According to ML-DFT (PBEsol), Al2Cr24Si12Ni (space group R-3m) has a bulk modulus of 241 GPa.